Compound  Space group  System  Functional  Remark  Result
MnSn₂O₂Br₂  C2/m  (001) slab, from the bulk band edges  ML-r²SCAN+U  -  ionization potential 5.7 eV
monolayer WSi2N4 on AuIn2(111)  -  -  ML-r²SCAN+rVV10 with HSE06 band edges  this method failed a lab check  electron barrier 0.9 eV
LiCuAg₂B₄Se₈  P222₁  -  ML-r²SCAN and r²SCAN+rVV10  -  static dielectric constant 9
Ba₃Cd₃P₄  Pmm2  (011) slab  ML-PBEsol  -  surface energy 0.6 J/m2
TaP  I41md  (105) surface  ML-r2SCAN  -  surface energy 2.6 J/m2
C2/m Ga₂O₃(100) covered by P4/nmm LaSF(001)  -  -  ML-r²SCAN+rVV10 with HSE06 band edges  -  valence offset (film less substrate) 0.9 eV
R-3m RbSmSe2(10-11) on F-43m CdTe(110)  -  -  ML-r²SCAN+rVV10  this method failed a lab check  work of separation 0.4 J/m²
two-layer MgAl₂Te₄  -  -  ML-r²SCAN+rVV10  this method failed a lab check  work of separation 0.23 J/m²
ordered Al₀.₇₅In₀.₂₅As₀.₈₇₅P₀.₁₂₅  P4̄2₁m  Si substitutional on In (SiIn)  ML-HSE06  further charges may be stable  transition level above valence band (+1/0) 2.0 eV
Zr₁₈H  R3̄m  -  ML-r2SCAN  -  bulk modulus 93 GPa
Mg6Pt2In  Immm  -  ML-r2SCAN  -  plasma frequency 4.2 eV
SrSn₂O₃  Cmcm  -  ML-r2SCAN  -  electronic permittivity 5.2
YRu  Pnma  pair of Ru_Y and Y_Ru antisite defects, charge: 0  ML-r2SCAN  -  energy to exchange two nearby atoms 4.1 eV
As(0001)–single-layer GaTe interface  -  -  ML-r²SCAN+rVV10  -  unrelaxed work of separation 0.2 J/m²
BaY2O4  Fd-3m  -  ML-HSE06  -  electronic permittivity 3.4
Nb₆BeSn  Pm3̄  (201) slab  ML-r2SCAN  -  surface energy 2.0 J/m2
V₅N₄  P4₂/mcm  (102) slab  ML-BEEF-vdW, on RPBE's structures  -  adsorption energy of H by BEEF-vdW -0.4 eV
Be2InSbN4  Pmn21  interstitial H  ML-HSE06  further charges may be stable  transition level above valence band (+1/0) 2.4 eV
Sr7Sb2O12  R32  -  ML-HSE06  -  predicted band gap 4.4 eV
R3̄m Sr₃P₂O₈(011̄5) covered by Fm3̄m BaO(100), fit 2  -  -  ML-r²SCAN+rVV10 with HSE06 band edges  -  valence offset (film less substrate) 2.7 eV
F4̄3m CdSe(110)/R3̄m RbTmO₂(101̄4) interface  -  -  ML-r²SCAN+rVV10  this method failed a lab check  work of separation 0.5 J/m²
Mg₃ReH₇  P6₃/mmc  -  ML-r2SCAN  -  hole mass 4 m_e
Si₀.₉₃₇₅Ge₀.₀₆₂₅/In₀.₁₈₇₅Al₀.₆₈₇₅Ga₀.₁₂₅As heterojunction on a (110) In₀.₈₁₂₅Ga₀.₁₈₇₅As₀.₃₁₂₅P₀.₆₈₇₅ substrate  -  -  ML-HSE06 + SOC  this method failed a lab check  hole barrier from the first layer into the second 0.4 eV
Ag  P6₃/mmc  dilute P impurity  ML-r2SCAN  -  heat of solution from its element 0.7 eV